{"formula": "Zr₂₄Ti₃As₆Au₂N₈", "sg": "P4mm", "xc": "ML-DFT (r2SCAN)", "electron-phonon resistivity at 300 K [μΩ·cm]": 70}
{"formula": "Ta₂Fe₂₃Pd₂₈Ru₃", "sg": "P3m1", "xc": "ML-DFT (PBEsol)", "electron-phonon resistivity at 300 K [μΩ·cm]": 23.6}
{"formula": "Ta₅Ru₁₂Pt", "sg": "P6̄m2", "xc": "ML-DFT (r2SCAN)", "electron-phonon resistivity at 300 K [μΩ·cm]": 51}
{"formula": "BaCu₂P₂", "sg": "I4/mmm", "xc": "ML-DFT (r2SCAN)", "electron-phonon resistivity at 300 K [μΩ·cm]": 43.3}
{"formula": "SiNi₂SbIrRh", "sg": "P1", "xc": "ML-DFT (r2SCAN)", "electron-phonon resistivity at 300 K [μΩ·cm]": 39.0}
{"formula": "ZrMo₂IrO₁₀", "sg": "P2₁/c", "xc": "ML-DFT (r2SCAN)", "electron-phonon resistivity at 300 K [μΩ·cm]": 83}
{"formula": "CaLaTeSe", "sg": "I4/mmm", "xc": "ML-DFT (PBEsol)", "electron-phonon resistivity at 300 K [μΩ·cm]": 27.3}
{"formula": "SiRhSb", "sg": "F4̄3m", "xc": "ML-DFT (PBEsol)", "electron-phonon resistivity at 300 K [μΩ·cm]": 24.6}
{"formula": "La₃Sn₂BiSbTe₂", "sg": "Immm", "xc": "ML-DFT (r2SCAN)", "electron-phonon resistivity at 300 K [μΩ·cm]": 37.9}
{"formula": "CsIr₆Zn₄As₂", "sg": "P4/mmm", "xc": "ML-PBEsol+SOC", "electron-phonon resistivity at 300 K [μΩ·cm]": 24.4}
{"formula": "PdPt₆Al", "sg": "P4/mmm", "xc": "ML-DFT (r2SCAN)", "electron-phonon resistivity at 300 K [μΩ·cm]": 18.0}
{"formula": "SrSmTh₃OsRu", "sg": "C2/m", "xc": "ML-DFT (r2SCAN)", "electron-phonon resistivity at 300 K [μΩ·cm]": 73}
{"formula": "Ru2AgGa", "sg": "P4/mmm", "xc": "ML-DFT (PBEsol)", "electron-phonon resistivity at 300 K [μΩ·cm]": 15.6}
{"formula": "LiZr₁₃C₄N₁₂", "sg": "Cmc2₁", "xc": "ML-DFT (r2SCAN)", "electron-phonon resistivity at 300 K [μΩ·cm]": 42.3}
{"formula": "Ti5Sn3As", "sg": "I-4m2", "xc": "ML-DFT (r2SCAN)", "electron-phonon resistivity at 300 K [μΩ·cm]": 84}
{"formula": "Ti₄P₅", "sg": "I4/m", "xc": "ML-DFT (r2SCAN)", "electron-phonon resistivity at 300 K [μΩ·cm]": 36.0}